Approximate values from a learned model for real and hypothetical materials

According to ML-r2SCAN meta-GGA, Ce3YN [P2/m] has a compression modulus of 47.5 GPa.

According to ML-r2SCAN meta-GGA, Sr2Ni4Ga3Si [P-4m2, #115] has a compression modulus of 87 GPa.

According to ML-r2SCAN meta-GGA, Sc5Zn3 [P4/mmm, #123] has a compression modulus of 72 GPa.

At the ML-r2SCAN meta-GGA level, Ti3Pd2Ru3 [C2/m] shows a compression modulus of 212 GPa.

At the ML-r2SCAN meta-GGA level, ScTaIr2InSb [I-4, #82] shows a compression modulus of 164 GPa.

At the ML-r2SCAN meta-GGA level, CaTaGe3 [P63/mmc, #194] shows a compression modulus of 95 GPa.

According to ML-r2SCAN meta-GGA, SnAs2O6 [P-31m, #162] has a compression modulus of 140 GPa.

According to ML-r2SCAN meta-GGA, K2Cu2TiS4 [P42/mcm, #132] has a compression modulus of 37.2 GPa.